Estimates, from a fitted model

Each compound, then its ML-estimated volume per atom [Å³/atom]
Bi3 Ir1 Si3 = 23.6
H15C12SO2 = 9.54
Ag1 Sb1 Zn1 = 20.9
Co21 N20 Zn2 = 9.77
H8 Hg2 O4 S1 Se8 = 16.99
F1 Ga6 H7 I1 Na1 = 17.56
Tm2O2(CK2) = 18.40
Au2 F4 Hg1 = 16.32
Hg3 O20 Sb2 Sc4 Si3 = 12.50
Sr3MoO5 = 14.63
Cl5 Ga1 H2 K2 O1 = 22.8
Ag2 O8 Pb1 Se2 (space group R$\bar{3}$m) = 14.36
H4 N6 Si2 Sr3 = 12.28
Ru6H6 = 7.95
C2 Co1 Zr1 = 10.73
Y$_{0.28}$Er$_{0.72}$PO$_{4}$ = 11.98
Gd2 Nd1 Se2 = 26.7
Ga2 Pt2 Tm1 = 17.59
Al2 S2 Te1 = 25.3
Mg1 O2 Sr1 = 13.43
C2 N2 O1 Zn2 = 15.35
SrCu3Ru4O12 = 10.39
Bi1 Cl6 K2 Na1 = 29.2
B6 Ba1 Hf3 O20 Se2 = 12.84
Cs1 Ga3 Li8 P6 = 18.15
Cl2 Mn1 N3 = 19.12
SnTe16I4 (space group Fdd2) = 36.6
Al2 Ca2 Ge1 O7 = 13.29
CdH$_{8}$C$_{12}$Te$_{2}$Y$_{4}$I$_{2}$ = 16.09
B6 O21 Sr4 Tc1 Zr3 = 12.03
Br3 Co2 Cs1 = 29.8
Cl1 H2 K1 O5 (space group C2/c) = 12.54